# Estimates from a network trained on simulations for known or invented materials (not calculations)

When F-43m TbNiSb(100) on F-43m GaAs(100), fit 2 is calculated with ML-r2SCAN+rVV10 with HSE06 band edges (remark: 4f levels left out), the valence offset (film less substrate) is 0.36 eV.